README: all listed values are machine-learned estimates of what the stated method would give and should not be cited as calculations or measurements. Some random noise has been added.

The ML-predicted r²SCAN number for the work of adhesion (energy per area to part the interface into relaxed surfaces, leaving the impurity where the energy is lower) of the CoAl(110)-on-ZrSi(111) interface carrying H at a dose of 6.0e14 cm^-2 (remark: not checked against measurements) is 2.3 J/m².
ML-predicted r²SCAN bulk-to-interface segregation energy for one Ru atom in an interstitial position at the interface of Si(110) with an overlayer of YPt₂ (remark: an idealized interface): -1.9 eV.
The ML-predicted r²SCAN+rVV10 result for the work of adhesion (energy per area to part the interface into relaxed surfaces, leaving the impurity where the energy is lower) of a film of Pt(001) on La₂SiO₅(100) with Cl at 1/2 monolayer coverage at the interface (remark: this method failed a lab check: a work of adhesion's change between two substrates) is 0.6 J/m².
According to ML-predicted r²SCAN, the segregation energy (minimum dopant energy over interface sites minus its energy within the semiconductor) for the Ru/Ge(110) interface with an interstitial B atom (remark: an idealized interface) equals -4.23 eV.
Our ML-predicted HSE estimate of the association energy for neutral defects (positive means attraction) for a complex of an Al-for-Si substitution and the Ta interstitial (Al_Si–Ta_i) in beta-Si3N4 is about 5.2 eV.
ML-predicted r²SCAN predicts the minimum segregation energy (interface minus semiconductor interior, at the most favourable site) for Ag at an interstitial site at an interface site in the ScSi (CrB type)/Ge(001) stack (remark: an idealized interface) to be -2.07 eV.
The ML-predicted r²SCAN functional places the work of adhesion (energy per area to part the interface into relaxed surfaces, leaving the impurity where the energy is lower) for Cr(110) on MgO(001) with 8.8e14 atoms/cm² of O where the two meet (remark: not checked against measurements) at 0.5 J/m².
Based on ML-predicted HSE, the capture energy (drop in energy on adding one neutral interstitial to the neutral cluster) for interstitial Au held at the vacancy-dopant cluster GaV in diamond cubic Si (Fd-3m, cubic) is estimated at 5.5 eV.
Here the binding energy (positive if they attract) (between neutral defects) for a substitutional Na impurity at the W site adjacent to an interstitial Li atom (Na<sub>W</sub>–Li<sub>i</sub>) in 2H-WSe<sub>2</sub> is given by ML-predicted HSE as 1.8 eV.
The ML-predicted HSE functional places the binding energy Eb (positive = bound) for neutral pair from neutral constituents for Br on O's site next to interstitial Pd in wurtzite BeO (P63mc) at about 0.48 eV.
If you need the segregation energy (negative when the best interface site is more stable than a site inside the semiconductor) for one O atom in an interstitial position located at the SiGe(110)/ZrSi₂ (C49) boundary (remark: an idealized interface), ML-predicted r²SCAN gives -1.4 eV.
Entry for Cu incorporated on the Si sublattice next to H incorporated on the C sublattice in 4H-silicon carbide (P6₃mc): ML-predicted HSE binding energy (positive if they attract) (between neutral defects) = 2.3 eV.
Our ML-predicted HSE estimate of the trap binding energy (last interstitial only, all species neutral, positive if trapped) for Ge containing an interstitial N atom attached to the vacancy-dopant cluster TeV is 3.1 eV.
The predicted separation energy per unit area (after relaxation, impurity kept on the side that minimizes the energy) for NiAl(110) deposited over N at 6.9 atoms per nm² on N-terminated Ta₂N(1̄21̄1) (remark: this method has passed no lab check, and failed one on pairs that react), using ML-predicted r²SCAN+rVV10, is 2.7 J/m².
For the complex formed when an extra Sc atom between lattice sites joins a complex of one vacancy and two S on adjoining lattice sites in Si-I, the ML-predicted HSE incremental binding energy (separate cluster and interstitial minus the combined complex, all neutral) is 2.31 eV.
The short answer is that the ML-predicted r²SCAN dopant segregation energy (best interface site relative to the semiconductor interior, negative if the interface is preferred) for the Pt₂Si (ThH2 type)/SiGe(110) interface with an interstitial Fe atom (remark: an idealized interface) is -2.2 eV.
